Surrogate-model predictions

With estimated r2SCAN+rVV10, we obtain for a marcasite-type NiSb2 (101)/bcc V (100) junction a work of separation of 2.8 J/m².
With estimated r2SCAN+rVV10, we obtain for a cubic TmMg (100)/tetragonal Y2BiO2 (101) junction a work of separation of 2.3 J/m².